{"formula": "amorphous Si74B14P12 oxide", "xc": "ML-DFT (r2SCAN)", "remark": "a learned potential made the glass", "static dielectric constant": 3.8}
{"formula": "NaH₄PO₈S", "sg": "#1", "xc": "ML-r2SCANh", "remark": "without LO-TO splitting", "ω_max(Γ) [cm⁻¹]": 3258}
{"formula": "Mg₂AsO₄I", "sg": "#14", "xc": "ML-DFT (r2SCAN)", "valence-band hole effective mass [m_0]": 2.8}
{"formula": "amorphous C85Zr7Si8 at 1.950 g/cm³", "xc": "ML-r2SCAN+rVV10", "remark": "a learned potential made the glass", "ΔE_form [eV per atom]": 0.4}
{"formula": "Y₆Mg₉Ni₈SbPt", "sg": "#65", "xc": "ML-DFT (r2SCAN)", "estimated energy gap [eV]": 0.0}
{"formula": "Li₃Bi (trilithium bismuthide)", "sg": "#194", "case": "(101̄0)-oriented surface", "xc": "ML-r2SCAN+rVV10", "E_surf [J m⁻²]": 0.5}
{"formula": "AlSrGeBO₆", "sg": "#4", "case": "(112)-oriented surface", "xc": "ML-DFT (r2SCAN)", "valence band maximum below the vacuum level [eV]": 6.4}
{"formula": "Pd₆PH₂", "sg": "#63", "case": "(131)-oriented surface", "xc": "ML-DFT (r2SCAN)", "work function [eV]": 5.0}
{"formula": "AlGaAs (62.5% Al)/SiGe (87.5% Ge) on a (001) Ge substrate", "xc": "ML-HSE06+SOC", "remark": "this method failed a lab check", "barrier height for holes going from Al₀.₆₂₅Ga₀.₃₇₅As to Si₀.₁₂₅Ge₀.₈₇₅ [eV]": -0.9}
{"formula": "In4(Sb2S6)3", "sg": "C2", "case": "(100) surface", "xc": "ML-r2SCAN+rVV10", "valence band maximum below the vacuum level [eV]": 5.9}
{"formula": "ScBaGe₄N₇", "sg": "#186", "xc": "ML-DFT (r2SCAN)", "static relative permittivity": 15}
{"formula": "MnZrGe₂", "sg": "#71", "case": "(132)-oriented surface", "xc": "ML-DFT (r2SCAN)", "E_surf [J m⁻²]": 1.4}
{"formula": "Tl2MgF8", "sg": "P21/c", "xc": "ML-r2SCAN+U", "bulk elastic modulus [GPa]": 64}
{"formula": "Ga₃AlYNaSe₆", "sg": "#51", "xc": "ML-vdW-DF-cx", "estimated energy gap [eV]": 0.2}
{"formula": "interface between Rh(111) and Ta₂O₅(100)", "xc": "ML-r2SCAN+rVV10", "remark": "this method failed a lab check", "separation work [J m⁻²]": 1.3}
{"formula": "NaNb3O8", "sg": "P21/c", "case": "(101) surface", "xc": "ML-DFT (r2SCAN)", "E_surf [J m⁻²]": 0.9}
{"formula": "Co₅Ta₄As₅", "sg": "#82", "case": "P_As defect, defect formation energy minimized over growth conditions", "xc": "ML-r2SCAN with HSE06 band edges", "remark": "further charges may be stable", "ΔHf (EF = E_VBM + Eg/2) [eV]": 0.4}
{"formula": "Sc₅Ga₂SbO₁₂", "sg": "#164", "case": "(101̄0)-oriented surface", "xc": "ML-r2SCAN+U", "valence band maximum below the vacuum level [eV]": 5.3}
{"formula": "Bi₄AuTi₂", "sg": "#227", "xc": "ML-r2SCAN+rVV10", "ΔHf [eV per atom]": -0.1}
{"formula": "RuNiZr₂Sb₂", "sg": "#122", "case": "(001)-oriented surface", "xc": "ML-DFT (r2SCAN)", "valence band maximum below the vacuum level [eV]": 3.8}
{"formula": "PaScBa₂O₆", "sg": "#1", "xc": "ML-DFT (r2SCAN)", "CBM effective mass [m_0]": 26}
{"formula": "ZnB₂F₈", "sg": "#15", "xc": "ML-hybrid DFT (HSE06)", "estimated energy gap [eV]": 9.3}
{"formula": "amorphous Hf59Al28Si13 oxide", "xc": "ML-r2SCAN with HSE06's shift", "remark": "a learned potential made the glass; this method failed a lab check", "estimated Tauc band gap [eV]": 5.7}
{"formula": "Bi3NF6", "sg": "Pbcm", "case": "F and Bi on each other's sites, charge: 0", "xc": "ML-DFT (r2SCAN)", "antisite pair formation energy (nearby sites) [eV]": 4.2}
{"formula": "interface between Zr(0001) and N-terminated Ta₂N(1̄21̄1)", "xc": "ML-r2SCAN+rVV10", "remark": "this method failed a lab check", "separation work [J m⁻²]": 4.2}
{"formula": "Pt₆₃Co₂₁B₁₆ amorphous alloy", "xc": "ML-DFT (r2SCAN)", "remark": "a learned potential made the glass; the modulus is about 15% above a fully relaxed glass's", "Young's modulus [GPa]": 117}
{"formula": "AlLaLi", "sg": "#62", "xc": "ML-DFT (r2SCAN)", "ωp [eV]": 2.3}
{"formula": "Ge5Se4S", "sg": "Cc", "xc": "ML-r2SCAN+rVV10", "CBM effective mass [m_0]": 0.4}
{"formula": "ZrW2O8", "sg": "P213", "case": "Cl on O's site", "xc": "ML-r2SCAN with HSE06 band edges", "remark": "further charges may be stable", "(+1/0) defect level above the top of the valence band [eV]": 3.8}
{"formula": "MoNi₃ on CdZnTe₂(001)", "xc": "ML-r2SCAN with HSE06 band edges", "remark": "this method failed a lab check", "Schottky barrier Φn [eV]": 0.9}
{"formula": "Zr (zirconium)", "sg": "#229", "case": "dilute W impurity", "xc": "ML-DFT (r2SCAN)", "enthalpy of dissolution of the solute from its elemental form [eV]": 1.2}
{"formula": "Ba5P4O15", "sg": "P-3m1", "case": "P vacancy", "xc": "ML-r2SCAN with HSE06 band edges", "remark": "further charges may be stable", "(+1/0) defect level above the top of the valence band [eV]": 1.6}